ML-r2SCAN+rVV10 predicts that FeNbRbSe3 in P21/m, no. 11 (remark: without LO-TO splitting) has a highest Γ-point phonon frequency of 292 1/cm. ML-r2SCAN+rVV10 predicts that Cs2InScSe4 in I-4, no. 82 (remark: without LO-TO splitting) has a highest Γ-point phonon frequency of 297 1/cm. ML-DFT (r2SCAN) gives KPdF3 in Pm-3m (remark: without LO-TO splitting) a highest Γ-point phonon frequency of 436 1/cm. ML-r2SCAN+U predicts that MgMn2O12V3 in P21/c, no. 14 (remark: without LO-TO splitting) has a highest Γ-point phonon frequency of 977 1/cm. ML-DFT (r2SCAN) predicts that ClGdO4W in C2/m, no. 12 (remark: without LO-TO splitting) has a highest Γ-point phonon frequency of 999 1/cm. ML-r2SCAN+rVV10 gives Gd2TeSe2 in Immm (remark: without LO-TO splitting) a highest Γ-point phonon frequency of 188 1/cm. ML-DFT (r2SCAN) gives Fr3GaF6 in Fm-3m (remark: without LO-TO splitting) a highest Γ-point phonon frequency of 515 1/cm. ML-DFT (r2SCAN) gives O7Pb2Sb2 in P3121, no. 152 (remark: without LO-TO splitting) a highest Γ-point phonon frequency of 752 1/cm. ML-DFT (r2SCAN) gives Ba2Eu6O13 in P63/m (remark: without LO-TO splitting) a highest Γ-point phonon frequency of 751 1/cm. ML-DFT (r2SCAN) predicts that Al2Ge2Li2O12Sc3 in C2/c, no. 15 (remark: without LO-TO splitting) has a highest Γ-point phonon frequency of 793 1/cm. ML-DFT (r2SCAN) gives BaGd2O5Pt in P4/mbm, no. 127 (remark: without LO-TO splitting) a highest Γ-point phonon frequency of 730 1/cm. ML-r2SCAN+rVV10 predicts that Hf3S12Sc4 in C2/m, no. 12 (remark: without LO-TO splitting) has a highest Γ-point phonon frequency of 366 1/cm.